# Properties predicted by machine learning for known or invented materials

Calculations on Ge3 In1 N5 (P2$_1$) (300 K) with ML-r2SCAN yield a frequency at 50% cumulative lattice thermal conductivity of 58.4 1/cm.
Calculations on the thallium sodium chloride TlNaCl$_2$ (C2/c) (300 K) with ML-r2SCAN+rVV10 yield a frequency at 50% cumulative lattice thermal conductivity of 26.7 1/cm.
With ML-r2SCAN+U, we obtain for the scandium aluminum oxide ScAl$_2$O$_5$ (Pbam) (300 K) a frequency at 50% cumulative lattice thermal conductivity of 107 1/cm.
With ML-r2SCAN, we obtain for Be2SiC2 (P63mc) (at 300 K) a frequency at 50% cumulative lattice thermal conductivity of 191 1/cm.
Calculations on Cr3O8 (Cmmm) (at 300 K) with ML-r2SCAN yield a frequency at 50% cumulative lattice thermal conductivity of 70.4 1/cm.
Calculations on the bismuth gallium aluminum oxide BiGa$_2$AlO$_6$ (C2/c) (300 K) with ML-r2SCAN yield a frequency at 50% cumulative lattice thermal conductivity of 45.2 1/cm.
With ML-r2SCAN+rVV10, we obtain for Au1 F6 Si1 (P-1) (300 K) a frequency at 50% cumulative lattice thermal conductivity of 48.0 1/cm.
With ML-r2SCAN, we obtain for Tl2Nb4O11 (C2/c) (at 300 K) a frequency at 50% cumulative lattice thermal conductivity of 104 1/cm.
With ML-r2SCAN, we obtain for Tb4As2S3 (Cmcm) (at 300 K) a frequency at 50% cumulative lattice thermal conductivity of 53.5 1/cm.
Calculations on F1 O4 Sc1 Se1 (C2/c) (300 K) with ML-r2SCAN+U yield a frequency at 50% cumulative lattice thermal conductivity of 67.9 1/cm.
Calculations on SrP2S4 (Cc) (at 300 K) with ML-r2SCAN yield a frequency at 50% cumulative lattice thermal conductivity of 31.2 1/cm.
With ML-r2SCAN+rVV10, we obtain for the sodium silver phosphide Na$_2$AgP (Cmcm) (300 K) a frequency at 50% cumulative lattice thermal conductivity of 48.0 1/cm.
Calculations on the rubidium calcium cerium selenide Rb$_2$CaCeSe$_4$ (P2/m) (300 K) with ML-r2SCAN yield a frequency at 50% cumulative lattice thermal conductivity of 45.1 1/cm.
With ML-r2SCAN, we obtain for Ge1 O8 P2 Pb1 (C2/c) (300 K) a frequency at 50% cumulative lattice thermal conductivity of 123 1/cm.
Calculations on the scandium gadolinium oxide Sc$_3$Gd$_5$O$_{12}$ (Ia-3d) (300 K) with ML-r2SCAN yield a frequency at 50% cumulative lattice thermal conductivity of 40.2 1/cm.
With ML-r2SCAN+rVV10, we obtain for ScMn5Ga2Te4Se5 (P-1) (at 300 K) a frequency at 50% cumulative lattice thermal conductivity of 28.8 1/cm.
Calculations on K2 P5 Sb1 Zn1 (C2) (300 K) with ML-r2SCAN+rVV10 yield a frequency at 50% cumulative lattice thermal conductivity of 37.7 1/cm.
With ML-r2SCAN+rVV10, we obtain for magnesium dichloride (Pnnm) (300 K) a frequency at 50% cumulative lattice thermal conductivity of 85.2 1/cm.
With ML-r2SCAN+rVV10, we obtain for F2 O2 Pb2 Sn1 (C2/m) (300 K) a frequency at 50% cumulative lattice thermal conductivity of 33.4 1/cm.
Calculations on Bi2OSe2 (P4/nmm) (at 300 K) with ML-r2SCAN+rVV10 yield a frequency at 50% cumulative lattice thermal conductivity of 50.1 1/cm.
With ML-r2SCAN, we obtain for Mg2ThH8 (No. 71) (calculated at 300 K) a frequency at 50% cumulative lattice thermal conductivity of 66.4 1/cm.
With ML-r2SCAN, we obtain for ZnHgCr4S8 (F-43m) (at 300 K) a frequency at 50% cumulative lattice thermal conductivity of 54.6 1/cm.
With ML-r2SCAN+rVV10, we obtain for Li3Cu3Se2S4 (P-1) (at 300 K) a frequency at 50% cumulative lattice thermal conductivity of 38.7 1/cm.
With ML-r2SCAN, we obtain for the bismuth palladium oxide BiPdO$_3$ (P2$_1$/c) (300 K) a frequency at 50% cumulative lattice thermal conductivity of 42.2 1/cm.